# Learned estimates of DFT results for possibly hypothetical materials (not first-principles results)

crystal & symmetry & case & theory & remark & formation energy with Fermi level in mid gap [eV] \\
\hline
MgZn3S4 & P-43m & Al on Mg's site, in the growth that favours it most & ML-r²SCAN with HSE06 band edges & further charges may be stable & -0.59 \\